Rough figures, taken from calculations and perturbed at random.

With the approximate r2SCAN meta-GGA functional, the metastable (4−/3−) level relative to the valence band maximum for substitutional Ca on the Zr site next to substitutional C on the O site in monoclinic ZrO2 (P2_1/c, no. 14) works out to about 2.74 eV.
According to approximate HSE06 hybrid DFT, the energy to transfer the dopant from the In0.5Al0.5As interior to the interface for N substituting for As at the In0.5Al0.5As/In0.5Ga0.5As(001) heterointerface (1.44×10¹⁴ per cm²) equals about 0.01 eV.
Density functional theory with approximate r2SCAN meta-GGA puts the transfer energy from bulk Si to bulk Si0.75Ge0.25 for Se in place of Ge or Si at the interface of Si0.75Ge0.25 on Si(110) (1.19×10¹⁴ per cm²) (remark: the alloy is an ordered stand-in) at about -0.06 eV.
We report the approximate r2SCAN+rVV10 with HSE06 band edges conduction band offset of BiOCl with respect to MoSe2 for BiOCl on MoSe2 as -0.69 eV.
Applied to migration of the Ge interstitial in tetragonal SnO (P4/nmm, no. 129, 2+ charge state), approximate HSE06 hybrid DFT gives the E_m in the (0 0 1) plane as 1.3 eV.
